## a-Ti-N-C (23 at.% N and 12 at.% C, balance Ti, mass density 2.655 g cm⁻³)
ML-r2SCAN+rVV10 results
remark: a learned potential made the glass; the potential biases the coordination
mean coordination number: 7.4

## Co-Fe-Ni-Ta metallic glass (30 at.% Fe, 17 at.% Ni and 6 at.% Ta, balance Co)
ML-DFT-r2SCAN results
remark: a learned potential made the glass
mean coordination number: 12.6